Surrogate-model predictions for real and hypothetical materials (not simulated directly)

Within ML-r2SCAN, the a-SiO2/a-HfO2 heterostructure with a ternary oxide interlayer of 75 cation% Yb and 25 cation% Zr (remark: a learned potential made the glass; this method failed a lab check; the HfO2 is largely crystalline) is found to have a ΔVT of -0.20 V.
BaCuIrO4 (barium copper iridium oxide) [#4] was studied in ML-r2SCAN, where its ε∞ (r2SCAN) equals 7.9.
Within ML-HSE06 with spin–orbit coupling, Hg0.625Cd0.375Te/Hg0.375Cd0.3125Mg0.3125Te on CdS0.1875Te0.8125(001) (remark: this method failed a lab check) is found to have a valence band offset (first layer relative to the second layer) of 0.3 eV.
SrKSb (strontium potassium antimonide) [#194] was studied in ML-r²SCAN+rVV10, where its CBM effective mass equals 0.28 m0.
A substitutional O impurity at the Bi site in BaMg5Bi4 intermetallic [#164] was studied in ML-HSE06 (remark: further charges may be stable), where its (+1/0) charge transition level above the VBM equals 0.5 eV.
A H interstitial defect in zirconia (ZrO2) [#29] was studied in an ML model of the study of a defect (r²SCAN, against HSE06's band edges, with one trapped carrier's self-interaction removed) (remark: further charges may be stable), where its defect formation enthalpy at mid-gap EF under the growth conditions most favourable to the defect equals 1.0 eV.
Within ML-r2SCAN, melt-quenched amorphous Si0.97Sc0.03O0.39N1.06 (remark: a learned potential made the glass) is found to have a dielectric constant κ (static) of 8.
Within ML-r²SCAN with HSE06's shift, amorphous Al73S27 oxynitride with 31% N (remark: a learned potential made the glass; this method failed a lab check) is found to have a predicted Tauc-plot optical bandgap of 5.0 eV.
Fe(110) on ZrSiO4(101) (zircon structure) was studied in ML-r²SCAN+rVV10 with HSE06 band edges, where its Schottky barrier height for electrons equals 2.5 eV.
Within ML-HSE06 with spin–orbit coupling, a CdSSe (Se content 93.75%)/InAlP (In content 87.5%) heterostructure on InP(110) (remark: this method failed a lab check) is found to have a valence band offset (first layer relative to the second layer) of -0.2 eV.
Within ML-r²SCAN+rVV10, melt-quenched amorphous Ge23Sb5Te53Se19 (at.%) (remark: a learned potential made the glass) is found to have a formation energy of 0.0 eV per atom.
melt-quenched amorphous Al2O3–La2O3–Y2O3 (77 mol% Al2O3, 16 mol% La2O3, 7 mol% Y2O3) was studied in ML-r2SCAN (remark: a learned potential made the glass), where its dielectric constant κ (static) equals 12.
TiB2 in contact with β-Ga2O3(001) was studied in ML-r²SCAN with HSE06 band edges (remark: this method failed a lab check), where its Schottky barrier height for electrons equals 0.1 eV.
Within ML-r2SCAN, the (110) facet of tin monoxide (SnO) [#19] is found to have a surface energy of 0.3 J/m^2.
Within ML-DD-RSH-CAM, Si on B's site in CsNbB2O6 [Pmn21] (remark: further charges may be stable) is found to have a (+1/0) charge transition level above the VBM of 5.1 eV.
Ca3OTe2 [I-4m2] was studied in ML-r2SCAN, where its average linear thermal expansion coefficient at 300 K equals 13 10⁻⁶/K.
Within ML-r²SCAN+U, SrMnWO6 (strontium manganese tungsten oxide) [#166] (remark: without LO-TO splitting) is found to have a highest phonon wavenumber at q = 0 (without LO–TO splitting) of 817 cm^-1.
The (001) surface of MgCdZn2Se4 [I-42m] (from the bulk band edges) was studied in ML-HSE06, where its VBM depth below vacuum equals 6.3 eV.
Within ML-r²SCAN, quasi-harmonic to first order, KTi2N3 (potassium titanium nitride) [#71] is found to have a r²SCAN orientation-averaged coefficient of linear thermal expansion at 300 K of 8 10⁻⁶/K.
Within ML-r2SCAN, the (012) facet of Ba3La2In7Sb11 (barium lanthanum indium antimonide) [#1] (from the bulk band edges) is found to have a VBM depth below vacuum of 4.2 eV.
Within ML-r²SCAN+rVV10 with HSE06 band edges, P-43m Cu3TaS4(100) on Pm-3m BaSnO3(100) is found to have a valence band offset (film relative to the substrate) of 0.7 eV.
an Al0.75Ga0.25As0.5625Sb0.4375/In0.625Ga0.375As0.0625P0.9375 heterostructure on In0.5Al0.5As(001) was studied in ML-HSE06 with spin–orbit coupling (remark: this method failed a lab check), where its valence band offset (first layer relative to the second layer) equals 0.3 eV.
Within ML-HSE06, Al2Ba9Bi2Mn7O27 [#15] is found to have a predicted E_gap of 2.5 eV.
Within ML-r2SCAN, O5Rb5Sb [#12] is found to have a CBM effective mass of 0.5 m0.